A fitted model's guesses for possibly hypothetical materials (not calculations)

When monoclinic K2TeF7 [C2/c, monoclinic] is calculated with ML-r2SCAN+U, the formation energy is -2.49 eV/atom.
When monoclinic PbCeBr6 [C2/m, monoclinic] is calculated with ML-r2SCAN+rVV10, the formation energy is -1.45 eV/atom.
We ran ML-r2SCAN+rVV10 on triclinic LaTiAsO6 [P-1, triclinic] and found that its formation energy is -2.84 eV/atom.
We ran ML-r2SCAN+U on BaCr2RuO6 [P1] and found that its formation energy is -2.22 eV/atom.
We ran ML-DFT-r2SCAN on tetragonal Zr3NiRu2 [P4/mmm, tetragonal] and found that its formation energy is -0.57 eV/atom.
We ran ML-DFT-r2SCAN on LiAlNbC14S4 [P1] and found that its formation energy is -0.38 eV/atom.
When orthorhombic Cs2PtBi2 [Cmcm, orthorhombic] is calculated with ML-r2SCAN+rVV10, the formation energy is -0.47 eV/atom.
When monoclinic CaTi4Nb12Hg3Se32 [C2/m, monoclinic] is calculated with ML-DFT-r2SCAN, the formation energy is -1.05 eV/atom.
When RbY2AsS2 [P-3m1] is calculated with ML-DFT-r2SCAN, the formation energy is -2.02 eV/atom.
When orthorhombic SnPt5Au6 [Immm, orthorhombic] is calculated with ML-DFT-r2SCAN, the formation energy is -0.05 eV/atom.
We ran ML-r2SCAN+U on monoclinic Na4FeSbO6 [C2, monoclinic] and found that its formation energy is -1.88 eV/atom.
When monoclinic Tl2Ge2O7 [C2/m, monoclinic] is calculated with ML-DFT-r2SCAN, the formation energy is -1.33 eV/atom.
We ran ML-DFT-r2SCAN on trigonal Lu12VMo4SiFe18 [P-3m1, trigonal] and found that its formation energy is -0.02 eV/atom.
When triclinic In3BiTe3S5 [P1, triclinic] is calculated with ML-r2SCAN+rVV10, the formation energy is -0.45 eV/atom.
When orthorhombic LaRh2N5 [Immm, orthorhombic] is calculated with ML-DFT-r2SCAN, the formation energy is -0.28 eV/atom.
When cubic RbSbO3 [Pm-3m, cubic] is calculated with ML-DFT-PBEsol, the formation energy is -1.48 eV/atom.
When monoclinic La2FeTe3S [C2, monoclinic] is calculated with ML-r2SCAN+rVV10, the formation energy is -1.48 eV/atom.
We ran ML-r2SCAN+rVV10 on tetragonal Cs2NbSeCl5 [I4mm, tetragonal] and found that its formation energy is -1.90 eV/atom.
We ran ML-DFT-PBEsol on tetragonal GePd2O4 [I41/a, tetragonal] and found that its formation energy is -0.90 eV/atom.
We ran ML-DFT-r2SCAN on Ca2FeWSe6 [C2/c] and found that its formation energy is -1.03 eV/atom.
We ran ML-HSEsol on monoclinic Al7SiTeAs3S3 [Cm, monoclinic] and found that its formation energy is -0.63 eV/atom.
We ran ML-DFT-r2SCAN on monoclinic AgHSO4 [P21/c, monoclinic] and found that its formation energy is -1.09 eV/atom.
We ran ML-DFT-r2SCAN on Ag3ScTi2S6 [P-1] and found that its formation energy is -1.15 eV/atom.
When Ca5Cu [Pmma] is calculated with ML-DFT-r2SCAN, the formation energy is 0.01 eV/atom.
We ran ML-DFT-r2SCAN on orthorhombic Li2Ti2Cu3SiPd [C222, orthorhombic] and found that its formation energy is -0.34 eV/atom.
We ran ML-DFT-r2SCAN on Sr10Ni5O19 [Immm] and found that its formation energy is -2.25 eV/atom.
We ran ML-DFT-r2SCAN on monoclinic Gd2(CN2)3 [C2/m, monoclinic] and found that its formation energy is -0.87 eV/atom.
We ran ML-DFT-r2SCAN on orthorhombic LiMnBiO4 [Imma, orthorhombic] and found that its formation energy is -1.70 eV/atom.
When tetragonal Hf2TiSb3W6 [P4/mmm, tetragonal] is calculated with ML-DFT-r2SCAN, the formation energy is -0.06 eV/atom.
We ran ML-rev-vdW-DF2 on hexagonal IrZnIn2 [P63/mmc, hexagonal] and found that its formation energy is -0.17 eV/atom.
When monoclinic NaAgZrTe3 [P21/m, monoclinic] is calculated with ML-DFT-r2SCAN, the formation energy is -0.86 eV/atom.
We ran ML-DFT-r2SCAN on trigonal Nb7B8S8 [P3m1, trigonal] and found that its formation energy is -1.01 eV/atom.